Formula & Symmetry & Case & Theory & Remark & Result \\
\hline
TlAlTiSiO$_{6}$ & P1, triclinic & - & ML-r2SCAN+U & - & formation energy per atom -2.89 eV per atom \\
aluminum fluoride(11$\bar{2}$3) & R$\bar{3}$c, rhombohedral & from the bulk band edges & ML-r²SCAN & - & ionization energy 11.54 eV \\
Ta$_{4}$Rh$_{5}$Zn & P4/mmm, tetragonal & - & ML-HSE & - & estimated E$_{gap}$ 0.00 eV \\
amorphous SiO2/HfO2 with an oxide layer of 50% Nb and 50% La & - & - & ML-r²SCAN & a learned potential made the glass; this method failed a lab check; the HfO2 is largely crystalline & shift in threshold voltage -0.374 V \\
K$_{3}$NaZn$_{4}$F$_{12}$ & Pnma, orthorhombic & - & ML-r²SCAN & - & electronic part of the relative permittivity (ε$_{el}$) 2.26 \\
Ca$_{3}$VN$_{3}$(010)/InF$_{3}$(10$\bar{1}$4) heterojunction & - & - & ML-r2SCAN+rVV10 with HSE06 band edges & - & valence band offset ΔE$_{v}$ (positive if lower in the substrate) 5.55 eV \\
melt-quenched amorphous 63ZnO–18.5Ta$_{2}$O$_{5}$–10.3La$_{2}$O$_{3}$–8.2Sc$_{2}$O$_{3}$ (mol%) & - & - & ML-r2SCAN+rVV10 & a learned potential made the glass & per-atom formation energy -2.75 eV per atom \\
BiYO3/Sr0.5Pb0.5ZrO3 on LaGa0.75Sc0.25O3(001) & - & - & an ML model of a dielectric-dependent hybrid + spin-orbit coupling & this method failed a lab check & valence band offset ΔE$_{v}$ (positive if lower in the second layer) 0.13 eV \\
MgHgSr$_{2}$Se$_{4}$ & R$\bar{3}$c, rhombohedral & Sr antisite on the Mg site, defect formation energy minimized over growth conditions & ML-r2SCAN+rVV10 with HSE06 band edges & further charges may be stable & defect formation energy at mid-gap 0.31 eV \\
BaZnSbTe4 & P2/c & - & ML-r²SCAN & - & bulk modulus B$_{0}$ 26.0 GPa \\
Tl$_{3}$RhO$_{3}$ & P2$_{1}$/m, monoclinic & - & ML-r2SCAN+rVV10 & - & bulk modulus B$_{0}$ 39.9 GPa \\
RbHf$_{10}$Sc$_{2}$B$_{10}$O$_{10}$ & Cmmm, orthorhombic & - & ML-r²SCAN & - & plasma energy ħω_p 2.79 eV \\